## amorphous Al40N50H10 at 2.559 g/cm³
ML-DFT (r2SCAN) results
remark: a learned potential made the glass
static dielectric constant: 7.9

## amorphous La63Si22Ti15 oxide
an ML model of a learned potential results
density: 5.27 g/cm³

## film of Ti3Se4(10-10) (P63/m) on SrSe(100) (Fm-3m)
ML-r2SCAN+rVV10 results
remark: this method failed a lab check
work of separation: 0.77 J/m²

## Sr2SnGe2 (space group P4/mbm)
ML-PBEsol + spin-orbit coupling results
phonon-limited resistivity at 300 K: 48 μΩ cm